{"compound": "(0001) CaZr₄(AsO₄)₆ surface", "space_group": "R3̄", "system": "from the bulk band edges", "method": "ML-r2SCAN", "ionization potential (IP) [eV]": 8.08}
{"compound": "SrCd₂F₆", "space_group": "Pnma", "method": "ML-r²SCAN+U+rVV10", "shear modulus G [GPa]": 29.3}
{"compound": "WCr electrode on a-HfSiO₄", "method": "ML-r2SCAN", "remark": "a learned potential made the glass", "ideal work of separation with unrelaxed surfaces [J/m^2]": 1.86}
{"compound": "(0001) NiSi₃ surface", "space_group": "P6₃/mcm", "method": "ML-r2SCAN", "workfunction [eV]": 4.73}
{"compound": "ZnBr₂", "space_group": "P3̄m1", "method": "ML-r²SCAN+rVV10", "E_f [eV per atom]": -0.99}
{"compound": "AlN(0001̄)/ScB₁₂ interface", "method": "ML-r²SCAN with HSE06 band edges", "remark": "this method failed a lab check", "φBn [eV]": 1.45}
{"compound": "TaPt3 on BAs(110)", "method": "ML-r2SCAN", "specific interfacial energy [J/m^2]": 1.58}
{"compound": "Na₃Ca₃CrBr₈", "space_group": "C2/m", "method": "ML-HSE06", "estimated E_gap [eV]": 2.01}